Surrogate-model predictions

{"compound": "P63mc MoN(11-20) on P-3m1 Sb2Te(0001)", "method": "ML-r²SCAN+rVV10", "work of separation [J/m^2]": 1.4}
{"compound": "CsCl-type TiRe(110)/hexagonal BeO(10-10) interface", "method": "ML-r²SCAN+rVV10", "remark": "this method failed a lab check: work of separation", "work of separation [J/m^2]": 1.8}
{"compound": "tetragonal Pd4S(110)/orthorhombic perovskite NaMgF3(001) interface", "method": "ML-r²SCAN+rVV10", "remark": "this method failed a lab check: work of separation", "work of separation [J/m^2]": 0.7}
{"compound": "TaN(10-10) (P-62m)/hexagonal perovskite Ba5Ta4O15(0001) interface", "method": "ML-r²SCAN+rVV10", "remark": "this method failed a lab check: work of separation", "work of separation [J/m^2]": 2.5}
{"compound": "orthorhombic ScGe2(010)/trigonal AgScSe2(10-12) interface", "method": "ML-r²SCAN+rVV10", "remark": "this method failed a lab check: work of separation", "work of separation [J/m^2]": 1.5}
{"compound": "hexagonal TlInS2(0001)/cubic BaF2(111) interface", "method": "ML-r²SCAN+rVV10", "work of separation [J/m^2]": 0.2}
{"compound": "hexagonal AuSn(10-11)/cubic ScPt(111) interface", "method": "ML-r²SCAN+rVV10", "work of separation [J/m^2]": 2.4}
{"compound": "Im-3m Li(100) on P21/c Pt5Se4(001)", "method": "ML-r²SCAN+rVV10", "work of separation [J/m^2]": 2.6}
{"compound": "R3c BiAlO3(11-20) on F-43m HfPdSn(110)", "method": "ML-r²SCAN+rVV10", "work of separation [J/m^2]": 2.4}
{"compound": "inverse perovskite Ti3InN(100)/orthorhombic PtSi(100) interface", "method": "ML-r²SCAN+rVV10", "work of separation [J/m^2]": 3.4}
{"compound": "rhombohedral Ni3C(01-12)/cubic AuZn(110) interface", "method": "ML-r²SCAN+rVV10", "work of separation [J/m^2]": 3.3}
{"compound": "tetragonal LaCuOSe(101)/orthorhombic SrCaGe(001) interface", "method": "ML-r²SCAN+rVV10", "work of separation [J/m^2]": 1}
{"compound": "P6/mmm YbSi2(11-21) on I4/mmm Gd2BiO2(001)", "method": "ML-r²SCAN+rVV10", "work of separation [J/m^2]": 2}
{"compound": "P6/mmm YCu5(10-10) on Fm-3m Al(100)", "method": "ML-r²SCAN+rVV10", "work of separation [J/m^2]": 2.7}
{"compound": "orthorhombic perovskite SrRuO3(100)/cubic CsCl(110) interface", "method": "ML-r²SCAN+rVV10", "remark": "this method failed a lab check: work of separation", "work of separation [J/m^2]": 0.9}
{"compound": "antifluorite Ir2P(111)/cubic YB6(111) interface", "method": "ML-r²SCAN+rVV10", "work of separation [J/m^2]": 2.8}
{"compound": "tetragonal BaS3(100)/cubic KBr(100) interface", "method": "ML-r²SCAN+rVV10", "work of separation [J/m^2]": 0.2}
{"compound": "monoclinic XeF3(10-1)/rhombohedral Bi2Se3(0001) interface", "method": "ML-r²SCAN+rVV10", "work of separation [J/m^2]": 0.1}
{"compound": "P4/mmm FePd(101) on R-3m CuInO2(11-20)", "method": "ML-r²SCAN+rVV10", "remark": "this method failed a lab check: work of separation", "work of separation [J/m^2]": 1.7}
{"compound": "Pm-3n V3Sb(100) on P4/nmm PaAs2(001)", "method": "ML-r²SCAN+rVV10", "work of separation [J/m^2]": 2.4}
{"compound": "Fm-3m Ir(100) on Im-3m W(111)", "method": "ML-r²SCAN+rVV10", "work of separation [J/m^2]": 6.1}
{"compound": "tetragonal MoB(001)/defect chalcopyrite ZnIn2Te4(100) interface", "method": "ML-r²SCAN+rVV10", "remark": "this method failed a lab check: work of separation", "work of separation [J/m^2]": 1.2}
{"compound": "hexagonal close-packed Os(0001)/cubic HoTl(111) interface", "method": "ML-r²SCAN+rVV10", "work of separation [J/m^2]": 3.2}
{"compound": "cubic LaMg2(111)/hexagonal Pt2Si3(0001) interface", "method": "ML-r²SCAN+rVV10", "work of separation [J/m^2]": 2.9}
{"compound": "tetragonal Nb3Si2(110)/cubic RbAu(110) interface", "method": "ML-r²SCAN+rVV10", "remark": "this method failed a lab check: work of separation", "work of separation [J/m^2]": 1.8}
{"compound": "Fd-3m LaRu2(100) on P-3m1 Ho2O2Se(01-11)", "method": "ML-r²SCAN+rVV10", "remark": "this method failed a lab check: work of separation", "work of separation [J/m^2]": 1.7}
{"compound": "C15 PrPt2(100)/TiO2(112) (I4_1/amd) interface", "method": "ML-r²SCAN+rVV10", "remark": "this method failed a lab check: work of separation", "work of separation [J/m^2]": 2.1}
{"compound": "cubic BAs(110)/trigonal BaMg2Bi2(0001) interface", "method": "ML-r²SCAN+rVV10", "work of separation [J/m^2]": 0.7}
{"compound": "tetragonal NbRu(101)/orthorhombic BaPd(010) interface", "method": "ML-r²SCAN+rVV10", "work of separation [J/m^2]": 1.9}
{"compound": "fcc Cu(110)/cubic Ge(111) interface", "method": "ML-r²SCAN+rVV10", "remark": "this method failed a lab check: work of separation", "work of separation [J/m^2]": 2.5}
{"compound": "orthorhombic LaGaO3(110)/rhombohedral Cs2O(0001) interface", "method": "ML-r²SCAN+rVV10", "work of separation [J/m^2]": 0.6}
{"compound": "CrB-type TaB(010)/hexagonal NbB2(0001) interface", "method": "ML-r²SCAN+rVV10", "work of separation [J/m^2]": 6.1}